Rough figures, taken from calculations and perturbed at random

We ran approximate DFT-HSE06 on a vacancy of O next to interstitial H in monoclinic ZrO2 in P21/c (remark: the atom fills the vacancy) and found that its binding energy (positive if they attract) (v_O(0) + H_i(+1) → v_O–H_i(+1)) is 2.83 eV.
When a Ga-site vacancy neighboring Si at the Ga position in α-GaN is calculated with approximate DFT-HSE06, the transition level above valence band (-1/-2) is 1.26 eV.